Q: What does ML-r2SCAN with HSE06 band edges give for Mg on Y's site in BaY2O4 [Pnma] (remark: further charges may be stable)?
A: The (-/0) acceptor level above the valence band is 1.09 eV.

Task: estimate the ML-hybrid DFT (HSE06) result for S vacancy in MgCr3S4 [P-1] (remark: further charges may be stable).
Answer: (-/0) acceptor level above the valence band 1.59 eV

Task: estimate the ML-r2SCAN with HSE06 band edges result for C_Ge in PtTiGe [F-43m] (remark: further charges may be stable).
Answer: (-/0) acceptor level above the valence band 0.92 eV

Task: estimate the ML-r2SCAN with HSE06 band edges result for N_i in Hg3NF3 [P2_1/m] (remark: further charges may be stable).
Answer: (-/0) acceptor level above the valence band 1.76 eV

Q: What does ML-hybrid DFT (HSE06) give for V_Cu in LiCuTeS [Cc] (remark: further charges may be stable)?
A: The (-/0) acceptor level above the valence band is 0.11 eV.

Task: estimate the ML-hybrid DFT (HSE06) result for As on S's site in Ag2ZnSiS4 [Pmn21] (remark: further charges may be stable).
Answer: (-/0) acceptor level above the valence band 1.19 eV

Task: estimate the ML-hybrid DFT (HSE06) result for B_Si in molybdenum disilicide [P6_222] (remark: further charges may be stable).
Answer: (-/0) acceptor level above the valence band 0.00 eV

Task: estimate the ML-hybrid DFT (HSE06) result for Sr on Rb's site in RbBiPo2 [R-3m] (remark: further charges may be stable).
Answer: (-/0) acceptor level above the valence band 1.21 eV

Task: estimate the ML-DD-RSH-CAM result for Tl_Fe in Ga2FeSe3S [P1] (remark: further charges may be stable).
Answer: (-/0) acceptor level above the valence band 2.11 eV

Task: estimate the ML-DD-RSH-CAM result for Nb_Zr in ZrHfSeS5 [Pm] (remark: further charges may be stable).
Answer: (-/0) acceptor level above the valence band 1.51 eV

Q: What does ML-DD-RSH-CAM give for Li on Be's site in BeGeN2 [I-42d] (remark: further charges may be stable)?
A: The (-/0) acceptor level above the valence band is 1.03 eV.

Task: estimate the ML-hybrid DFT (HSE06) result for B_Si in MgCa2Li4Si2N6 [C2/m] (remark: further charges may be stable).
Answer: (-/0) acceptor level above the valence band 0.94 eV